Surrogate-model predictions

formula & space group & system & theory & remark & result \\
\hline
wurtzite GaN & P63mc & Mn on Ga's site next to Y on Ga's site & ML-HSE06 hybrid DFT & shallow levels aren't counted & double donor level (1+/2+) above E$_v$ 0.39 eV \\
ZB GaAs & - & interstitial copper atom adjacent to an interstitial carbon atom & ML-predicted HSE06 hybrid DFT & shallow levels aren't counted & acceptor level (1−/0) above E$_v$ 1.3 eV \\
2H-AlN & - & native nitrogen interstitial adjacent to carbon on the nitrogen site & surrogate HSE06 hybrid DFT & shallow levels aren't counted & transition level (4−/2−) above E$_v$ 5.53 eV \\
ZnTe & F$\bar{4}$3m, No. 216 & fluorine on the tellurium site adjacent to aluminum on the zinc site & estimated HSE06 hybrid DFT & shallow levels aren't counted & transition level (0/2+) above E$_v$ 1.14 eV \\
tetragonal rutile SnO$_2$ & - & interstitial copper atom adjacent to carbon on the oxygen site & surrogate HSE06 hybrid DFT & shallow levels aren't counted & transition level (1+/3+) above E$_v$ 2.09 eV \\
2H-MoS$_2$ & P6$_3$/mmc, No. 194 & interstitial chlorine atom adjacent to a missing molybdenum atom & ML-predicted HSE06 hybrid DFT & shallow levels aren't counted & acceptor level (1−/0) above E$_v$ 0.42 eV \\
tetragonal SrTiO$_3$ & I4/mcm, No. 140 & molybdenum on the strontium site adjacent to indium on the strontium site & ML-estimated HSE06 hybrid DFT & shallow levels aren't counted & double donor level (1+/2+) above E$_v$ 3.12 eV \\
4H-SiC & - & interstitial cobalt atom adjacent to indium on the carbon site & ML-HSE06 hybrid DFT & shallow levels aren't counted & double donor level (1+/2+) above E$_v$ 0.6 eV \\
beta-Si$_3$N$_4$ & - & indium on the silicon site adjacent to boron on the silicon site & estimated HSE06 hybrid DFT & shallow levels aren't counted & acceptor level (1−/0) above E$_v$ 0.82 eV \\
CuAu-I ordered InGaAs2 & P-4m2 & Mg on Ga's site next to Sr on Ga's site, an ordered alloy & ML-predicted HSE06 hybrid DFT & shallow levels aren't counted & double acceptor level (2−/1−) above E$_v$ 0.39 eV \\
α-quartz SiO2 & P3221 & P on O's site next to interstitial K & ML-HSE06 hybrid DFT & shallow levels aren't counted & triple donor level (2+/3+) above E$_v$ 0.64 eV \\
bixbyite In$_2$O$_3$ & - & silicon on the indium site adjacent to potassium on the indium site & ML-estimated HSE06 hybrid DFT & shallow levels aren't counted & donor level (0/1+) above E$_v$ 0.82 eV \\
diamond cubic Si & Fd-3m & Mg on Si's site next to interstitial Li & ML-estimated HSE06 hybrid DFT & shallow levels aren't counted & acceptor level (1−/0) above E$_v$ 0.26 eV \\
zircon-type HfSiO$_4$ & - & molybdenum on the silicon site adjacent to iron on the silicon site & estimated HSE06 hybrid DFT & shallow levels aren't counted & donor level (0/1+) above E$_v$ 3.23 eV \\
monoclinic Ga$_2$O$_3$ & - & interstitial lithium atom adjacent to tungsten on the gallium site & estimated HSE06 hybrid DFT & shallow levels aren't counted & double donor level (1+/2+) above E$_v$ 3.12 eV \\
monoclinic HfO2 & P21/c & Se on O's site next to interstitial O & surrogate HSE06 hybrid DFT & shallow levels aren't counted & transition level (2+/4+) above E$_v$ 1.34 eV \\
zinc-blende CdTe & F$\bar{4}$3m, No. 216 & hafnium on the cadmium site adjacent to carbon on the cadmium site & surrogate HSE06 hybrid DFT & shallow levels aren't counted & transition level (2+/4+) above E$_v$ 0.33 eV \\
bromellite (BeO) & - & interstitial chlorine atom adjacent to selenium on the oxygen site & ML-estimated HSE06 hybrid DFT & shallow levels aren't counted & donor level (0/1+) above E$_v$ 5.21 eV \\
InGaZnO$_4$ & P2/m, No. 10 & zinc-on-gallium antisite defect adjacent to manganese on the zinc site, ordered mixed crystal & ML-predicted HSE06 hybrid DFT & shallow levels aren't counted & donor level (0/1+) above E$_v$ 0.77 eV \\
θ-Al$_2$O$_3$ & C2/m, No. 12 & missing oxygen atom adjacent to lithium on the aluminum site & estimated HSE06 hybrid DFT & shallow levels aren't counted & donor level (0/1+) above E$_v$ 0.43 eV \\
cubic Sc2O3 & Ia-3 & In on Sc's site next to Sb on Sc's site & ML-HSE06 hybrid DFT & shallow levels aren't counted & transition level (0/2+) above E$_v$ 3.43 eV \\
HfZrO4 & Pc & C on Hf's site next to Sr on Hf's site, an ordered alloy & ML-estimated HSE06 hybrid DFT & shallow levels aren't counted & transition level (2−/0) above E$_v$ 1.67 eV \\
A-La$_2$O$_3$ & - & nitrogen on the oxygen site adjacent to indium on the lanthanum site & estimated HSE06 hybrid DFT & shallow levels aren't counted & transition level (3+/4+) above E$_v$ 1.71 eV \\
C & Fd$\bar{3}$m, No. 227 & substitutional titanium adjacent to substitutional arsenic & ML-predicted HSE06 hybrid DFT & shallow levels aren't counted & donor level (0/1+) above E$_v$ 2.77 eV \\